At the ML-r2SCAN+rVV10 level, the Er–In antisite pair in Er2InTe (erbium indium telluride) in R-3m, No. 166 (charge: 0) shows a defect formation energy E_form of a closely spaced antisite pair of 2.92 eV.
According to ML-r²SCAN, a pair of Ag_Ru and Ru_Ag antisite defects in AgRuMn2N in P4/mmm (charge: 0) has a defect formation energy E_form of a closely spaced antisite pair of 1.37 eV.
At the ML-r²SCAN level, a pair of Nb_Ni and Ni_Nb antisite defects in NiNbYS5 in P4/m (charge: 0) shows a defect formation energy E_form of a closely spaced antisite pair of 2.42 eV.
According to ML-r²SCAN, a pair of Cu_In and In_Cu antisite defects in InCu2Sc2 in P4/mbm (charge: 0) has a defect formation energy E_form of a closely spaced antisite pair of 1.32 eV.
According to ML-r²SCAN, a pair of Ge_Hf and Hf_Ge antisite defects in Hf3GeC2 in P63/mmc (charge: 0) has a defect formation energy E_form of a closely spaced antisite pair of 5.80 eV.
According to ML-r²SCAN, a pair of Sb_Ti and Ti_Sb antisite defects in Ti3Sb4 in I4/mmm (charge: 0) has a defect formation energy E_form of a closely spaced antisite pair of 2.78 eV.
At the ML-r²SCAN level, a pair of Au_As and As_Au antisite defects in Sn4AuAs3 in R3m (charge: 0) shows a defect formation energy E_form of a closely spaced antisite pair of 0.66 eV.
At the ML-r²SCAN level, Ge and Au on each other's sites in BaCaAu2Ge2 in P-3m1 (charge: 0) shows a defect formation energy E_form of a closely spaced antisite pair of 0.38 eV.
At the ML-r²SCAN level, a pair of Dy_Er and Er_Dy antisite defects in Er2Dy3Li3S3 in P-43m (charge: 0) shows a defect formation energy E_form of a closely spaced antisite pair of -0.07 eV.
According to ML-r2SCAN+rVV10, a pair of Li_Sc and Sc_Li antisite defects in ScLiSb4O8 in P-4b2 (charge: 0) has a defect formation energy E_form of a closely spaced antisite pair of 0.71 eV.
At the ML-r²SCAN level, a pair of Fe_Ni and Ni_Fe antisite defects in Pd8Ni8Fe6N7 in Fm-3m (charge: 0) shows a defect formation energy E_form of a closely spaced antisite pair of 0.33 eV.
According to ML-r2SCAN+U, Al and Ir on each other's sites in AlRuIrO6 in P-31c (charge: 0) has a defect formation energy E_form of a closely spaced antisite pair of 0.58 eV.
According to ML-r²SCAN, Al and Fe on each other's sites in AlFe8Si2C in Fmmm (charge: 0) has a defect formation energy E_form of a closely spaced antisite pair of 0.45 eV.
According to ML-r²SCAN, a pair of Ge_Ag and Ag_Ge antisite defects in AgKGeS3 in R-3m (charge: 0) has a defect formation energy E_form of a closely spaced antisite pair of 1.36 eV.
At the ML-r²SCAN level, a pair of Ga_Pd and Pd_Ga antisite defects in Ga7Pd3 in Im-3m (charge: 0) shows a defect formation energy E_form of a closely spaced antisite pair of 1.42 eV.
According to ML-r²SCAN, Ni and Si on each other's sites in Ni4Si in I4/m (charge: 0) has a defect formation energy E_form of a closely spaced antisite pair of 0.91 eV.
According to ML-r²SCAN, Bi and Si on each other's sites in MnVSi8Bi4 in I4/mcm (charge: 0) has a defect formation energy E_form of a closely spaced antisite pair of 1.15 eV.
At the ML-r²SCAN level, W and Ni on each other's sites in WMoNiP3 in C2/m (charge: 0) shows a defect formation energy E_form of a closely spaced antisite pair of 2.14 eV.
At the ML-r²SCAN level, Ba and Ni on each other's sites in BaNi2 in Fd-3m (charge: 0) shows a defect formation energy E_form of a closely spaced antisite pair of 3.20 eV.
At the ML-r²SCAN level, a pair of Hg_Zr and Zr_Hg antisite defects in HgGaTi3ZrO9 in P-1 (charge: 0) shows a defect formation energy E_form of a closely spaced antisite pair of 3.11 eV.
At the ML-r²SCAN level, Ca and Sc on each other's sites in CaSc4O7 in P-1 (charge: 0) shows a defect formation energy E_form of a closely spaced antisite pair of 0.85 eV.
At the ML-r²SCAN level, a pair of In_Ca and Ca_In antisite defects in InCoCa in Pnma (charge: 0) shows a defect formation energy E_form of a closely spaced antisite pair of 1.36 eV.
At the ML-r²SCAN level, a pair of Mg_Be and Be_Mg antisite defects in BeMgB8 in Pmn21 (charge: 0) shows a defect formation energy E_form of a closely spaced antisite pair of 0.76 eV.
At the ML-r2SCAN+rVV10 level, Cd and Cu on each other's sites in Cu2CdSiSe4 in I-42m (charge: 0) shows a defect formation energy E_form of a closely spaced antisite pair of 0.37 eV.